Estimates from a network trained on simulations for known or invented materials:

ML-r²SCAN run on amorphous SiTaTiOxNy (Si:Ta:Ti = 75:18:7, O:N = 61:39) (remark: a learned potential made the glass) finished: predicted band gap including tail states = 2.13 eV
ML-r²SCAN run on amorphous MgSiOxNy (Mg:Si = 70:30, O:N = 89:11) (remark: a learned potential made the glass) finished: predicted band gap including tail states = 3.28 eV
ML-r2SCAN+D3 run on amorphous As0.25Te0.2Se0.55 (remark: a learned potential made the glass) finished: predicted bandgap without tail states = 1.35 eV
ML-r²SCAN run on amorphous Mg0.56Al0.23Ta0.13Si0.08O1.39 (remark: a learned potential made the glass) finished: predicted band gap including tail states = 4.01 eV